Estimated by a model fitted to DFT

| Compound | Symmetry | System | Theory | Remark | Result |
|---|---|---|---|---|---|
| α-Al2O3 | R-3c | Ti on Al's site next to interstitial Be | surrogate HSE06 | - | binding energy of the complex (neutral defects, positive if bound) 1.21 eV |
| 3C-silicon carbide | F-43m | manganese-hydrogen pair (Mn_i–H_i) | ML-predicted HSE06 | - | binding energy of the complex (Fermi energy at mid-gap, positive if bound) 0.92 eV |
| HfSiO4 | I41/amd | Ta on Hf's site next to a vacancy of Si | ML-predicted HSE06 | shallow levels aren't counted | E(4-/5-) - E_VBM 7.11 eV |
| wurtzite AlN | P63mc | As on N's site next to Sn on Al's site | estimated HSE06 | - | binding energy of the complex (As_N (q = +1) + Sn_Al (q = +1) ⇌ (As_N–Sn_Al) (q = +2), positive if bound) -0.42 eV |
| baddeleyite (zirconium dioxide) | - | rhenium-niobium pair (Re_Zr–Nb_Zr) | surrogate HSE06 | - | binding energy of the complex (Nb_Zr (q = -1) + Re_Zr (q = -2) ⇌ (Nb_Zr–Re_Zr) (q = -3), positive if bound) -0.17 eV |
| SiO2 | P3221 | As migration by the vacancy mechanism, α-quartz, on O's site, paired with a vacancy of O, charge +3 | surrogate r²SCAN | - | migration barrier 3.46 eV |
| HfZrO4 | Pc | Fe on Hf's site next to a vacancy of Zr, an ordered alloy | ML-estimated HSE06 | - | binding energy of the complex (Fe_Hf (q = -2) + V_Zr (q = -4) ⇌ (Fe_Hf–V_Zr) (q = -6), positive if bound) -0.91 eV |
| o-hafnia | Pca2_1 | tungsten-silicon pair (W_Hf–Si_O) | surrogate HSE06 | shallow levels aren't counted | E(8+/6+) - E_VBM 1.69 eV |
| ZB gallium arsenide | - | strontium-silver pair (Sr_Ga–Ag_Ga) | surrogate HSE06 | shallow levels aren't counted | E(1+/0) - E_VBM 0.06 eV |
| diamond cubic Si | Fd-3m | Bi on Si's site next to interstitial Cl | ML-estimated HSE06 | - | binding energy of the complex (Fermi energy at mid-gap, positive if bound) -0.37 eV |